A fitted model's guesses for materials that may not exist (not simulated directly):

Al3O7P (space group R3m, #160), T = 300 K
functional: ML-r²SCAN
median MFP of heat-carrying phonons: 53 nm